{"formula": "Tl3PbO", "sg": "Imma", "xc": "ML-r²SCAN+rVV10", "modulus of rigidity [GPa]": 10.3}
{"formula": "Pd(111)/Sc2O3(110) interface", "xc": "ML-r²SCAN+rVV10", "remark": "this method failed a lab check", "work of separation [J m-2]": 1.36}
{"formula": "Ca12Sb3As3O4", "sg": "P321", "case": "Sb vacancy", "xc": "ML-HSE06", "remark": "further charges may be stable", "(0/-) charge transition level above the VBM [eV]": 1.25}
{"formula": "Gd3Si5 on InP(110)", "xc": "ML-r²SCAN", "interface energy [J m-2]": -0.16}
{"formula": "Ti5Ga7Sb3Pt22", "sg": "R3m", "xc": "ML-r²SCAN", "direction-averaged coefficient of linear thermal expansion (CLTE) at 300 K [10⁻⁶/K]": 9.0}
{"formula": "SrY3Mg4Zn4Si2Sb6", "sg": "R-3m", "xc": "ML-r²SCAN", "ωp [eV]": 2.79}
{"formula": "SrCuBiSb", "sg": "P4/nmm", "case": "(101) surface", "xc": "an ML model of the study of adsorption in HSE06 (starting from r²SCAN's structures)", "adsorption energy E_ads of CO calculated with the HSE06 hybrid functional [eV]": -0.55}
{"formula": "HfTiC", "sg": "P321", "case": "neutral point defect V_C, C-rich growth conditions", "xc": "ML-r²SCAN", "E_f [eV]": 3.10}
{"formula": "NaLiCaF4", "sg": "Imma", "xc": "ML-r²SCAN+rVV10", "mh [m₀]": 5.9}
{"formula": "InxAl1−xP (x = 0.875)/Al0.5625Ga0.4375As0.25Sb0.75 heterojunction, (110) orientation, at the in-plane lattice constant of InP", "xc": "ML-HSE06 with spin–orbit coupling", "remark": "this method failed a lab check", "VBO (In0.875Al0.125P − Al0.5625Ga0.4375As0.25Sb0.75) [eV]": -0.94}
{"formula": "film of cubic Pb(110) on trigonal Ag2BaS2(0001)", "xc": "ML-r²SCAN+rVV10", "remark": "this method failed a lab check", "work of separation [J m-2]": 0.84}
{"formula": "BL NbCoTe2", "xc": "ML-r²SCAN+rVV10", "remark": "this method failed a lab check", "work of separation [J m-2]": 0.372}